Formula & Symmetry & System & Theory & Energy of adsorption of COOH from the Heyd–Scuseria–Ernzerhof (HSE06) functional [eV] \\
\hline
BaPd₂Al₂ & P4/nmm, #129 & (112) face & an ML model of the study of adsorption in HSE06 (starting from r²SCAN's structures) & -1.62 \\